Machine-learning estimates, not calculations

At the estimated r2SCAN+rVV10 level, a hexagonal C(0001)/Cu3AsS4(010) stack (remark: this method failed a lab check: work of separation) shows a work of interfacial separation of 0.27 J/m2. According to estimated r2SCAN+rVV10, a NbSb2(10-1)/Nb3Ge(111) stack has a work of interfacial separation of 2.36 J/m2.